Estimated by a model fitted to DFT

Mo5Ge3 (110)/Nb5Se4 (100); ML-estimated r2SCAN+rVV10; work of separation W_sep 1.41 J m⁻²
C2/c Cu6Sn5(001) on Pm-3m HfRu(100); ML-estimated r2SCAN+rVV10; work of separation W_sep 3.84 J m⁻²
ScPt (110)/ErMg (111); ML-estimated r2SCAN+rVV10; work of separation W_sep 2.53 J m⁻²
Pt (111)/Mo3Si (110); ML-estimated r2SCAN+rVV10; work of separation W_sep 5.07 J m⁻²